Machine-learning estimates for possibly hypothetical materials (not simulated directly).

Calculations on ZnCuCsH6 in P312, No. 149 with ML-DFT (r2SCAN) yield a hole effective mass m_h* of 1.15 m_0.
Calculations on a missing aluminum atom (V_Al) in AlS in R-3m, No. 166 with ML-r²SCAN+rVV10 with HSE06 band edges (remark: further charges may be stable) yield a (−/0) charge transition level above the VBM of 0.41 eV.
Calculations on the AlGaAs (Al content 62.5%)/MgS heterojunction (substrate: GaAs(110)) with ML-HSE06 + spin-orbit coupling (remark: this method failed a lab check) yield a ΔE_c (second layer relative to the first layer) of 0.08 eV.
With ML-DFT (r2SCAN), we obtain for amorphous Si24.4Ta7.4Sr3.5O52.4N12.3 (remark: a learned potential made the glass) a formation energy of -2.55 eV atom⁻¹.
Calculations on the Ru(11-20)–monolayer MoS2 interface with ML-r²SCAN+rVV10 with HSE06 band edges (remark: this method failed a lab check) yield an n-type Schottky barrier of 0.95 eV.
With ML-r²SCAN+rVV10, we obtain for amorphous (Al0.87Bi0.13)2O3 (remark: a learned potential made the glass) an elastic modulus of 136 GPa.
With ML-r²SCAN with HSE06 band edges, we obtain for the Cr3Ga/InGaAs2(001) contact (remark: this method failed a lab check) an n-type Schottky barrier of -0.04 eV.
Calculations on In vacancy in CsAgIn2Te4 in P3121 (in the growth that favours it most) with ML-r²SCAN+rVV10 with HSE06 band edges (remark: further charges may be stable) yield a formation energy ΔE_f with the Fermi level at the center of the bandgap of 1.44 eV.
With ML-DFT (r2SCAN), we obtain for the Ge impurity in Cu at T = 450 K a grain-boundary segregation free energy ΔG_seg of -0.40 eV.
Calculations on Ba3SrGd2Bi2O12 in P-4m2 with ML-DFT (r2SCAN) yield a r2SCAN electronic dielectric constant of 4.40.
With ML-r²SCAN and r²SCAN+rVV10, we obtain for AgK2SbCl6 in Fm-3m, No. 225 an optical permittivity ε_opt of 4.05.
With ML-DFT (r2SCAN), we obtain for one germanium and one chromium atom with their lattice sites swapped in Ti2GeCr3 in Pmmn, No. 59 (charge: 0) a formation energy of a pair of neighbouring anti-site defects of 0.93 eV.
Calculations on a (112)-oriented surface of Cu4Fe5 in I4/mmm, No. 139 with ML-DFT (r2SCAN) yield an E_vac − E_F of 4.39 eV.
With ML-r²SCAN+rVV10, we obtain for Sc2C(0001) on top of PtGe(001) (remark: this method failed a lab check) a work of separation of 3.39 J/m^2.
Calculations on SrNbCl6 in R-3m with ML-hybrid DFT (HSE06) yield an estimated E_gap of 1.69 eV.
With ML-DFT (r2SCAN), we obtain for LaGe on β-Ga2O3(001) an interfacial energy per unit area (γ_int) of -3.02 J/m^2.